Surrogate-model predictions for real and hypothetical materials.

| Compound | Space group | Theory | Width of hyperbolic range [eV] |
|---|---|---|---|
| sodium gallium germanide (NaGaGe) | #187 | ML-DFT-r2SCAN | 0.001 |
| Ag₁₂ZnAl₃ intermetallic | #123 | ML-DFT-r2SCAN | 0.000 |
| Sc₂Ga₃Tl₃ intermetallic | #47 | ML-DFT-r2SCAN | 0.000 |
| InZr₂Co₃ intermetallic | #123 | ML-DFT-r2SCAN | 0.000 |
| IrCuRu₄ intermetallic | #63 | ML-DFT-r2SCAN | 0.000 |
| niobium gallium phosphide (Nb₅Ga₂P) | #140 | ML-DFT-r2SCAN | 0.000 |
| zirconium nitride (Zr₂N) | #166 | ML-DFT-r2SCAN | 0.000 |
| TaV₂SiS₈ | #155 | ML-r²SCAN+rVV10 | 0.022 |
| nickel copper silicide (Ni₆Cu₂Si) | #136 | ML-DFT-r2SCAN | 0.000 |
| BaCa₃Al₈ intermetallic | #156 | ML-DFT-r2SCAN | 0.000 |
| AlIn₂SbRh₄ | #14 | ML-DFT-r2SCAN | 0.000 |
| Mn₃W intermetallic | #71 | ML-DFT-r2SCAN | 0.000 |